Surrogate-model predictions for known or invented materials (not simulated directly):

When the (Mo_Mn + Mn_Mo) defect complex in MnMo in Cmmm, no. 65 (charge: 0) is calculated with ML-r2SCAN, the energy required to interchange two atoms on nearby lattice sites is 0.2 eV.
When C12H13ClO in Cc is calculated with ML-r2SCAN+rVV10, the ΔEf is -0.1 eV per atom.
When Sr3Lu2O5Se in P4/mmm, no. 123 is calculated with ML-HSE06, the high-frequency dielectric constant ε∞ is 4.0.
When the monolayer WSSe (S side down)/Co(0001) interface is calculated with ML-r2SCAN+rVV10 with HSE06 band edges (remark: this method failed a lab check), the n-SBH is 0.6 eV.
We ran ML-r2SCAN on amorphous Ti58Hf29B13 (remark: a learned potential made the glass; the modulus is about 15% above a fully relaxed glass's) and found that its modulus of elasticity is 99 GPa.
When a cubic Al(111) contact on tetragonal Ca2ZnN2(110) is calculated with ML-r2SCAN+rVV10 with HSE06 band edges (remark: this method failed a lab check), the n-SBH is 0.2 eV.
We ran ML-HSE06 on SrUBr6 in Cc and found that its predicted band gap is 3.0 eV.
When amorphous B0.8Si0.2O1.37N0.15 on Si is calculated with ML-r2SCAN with hybrid band edges (remark: a learned potential made the glass; this method failed a lab check), the conduction-band offset ΔEc (B0.8Si0.2O1.37N0.15 relative to Si) is 3.4 eV.